At the ML-r2SCAN+rVV10 and r2SCAN level, monoclinic AgBaTe3Y (space group P2_1/m, No. 11) shows a hole polaron binding of 24.4 meV. At the ML-DFT-r2SCAN level, Sr2CuGa3 (space group Pmm2) shows a highest plasma frequency of 5.04 eV.